Estimated by a model fitted to DFT

α-quartz O$_2$Si, defect pair of a N interstitial defect and an As substitutional on Si; surrogate HSE06 (remark: shallow levels aren't counted); transition level ε(3+/2+) measured from the VBM 0 eV
diamond (C), defect pair of a substitutional Sr atom and a substitutional Al atom; estimated HSE06 (remark: shallow levels aren't counted); transition level ε(2+/1+) measured from the VBM 0.18 eV
baddeleyite-type HfO$_2$, defect pair of an Y substitutional on Hf and a Br substitutional on O; ML-predicted HSE06 (remark: shallow levels aren't counted); transition level ε(0/1-) measured from the VBM 5.36 eV
4H-CSi, defect pair of a F interstitial defect and a Mg substitutional on Si; ML-estimated HSE06 (remark: shallow levels aren't counted); transition level ε(0/1-) measured from the VBM 1 eV